Estimates for ideal, clean interfaces

Cmc21 Bi2GeO5(100) on Fdd2 Ag2O3(010); ML-r2SCAN+rVV10; ideal work of separation: 1.79 J/m²
cubic Rb2PbCl6(110) on spinel ZnAl2S4(110); ML-r2SCAN+rVV10; ideal work of separation: 0.64 J/m²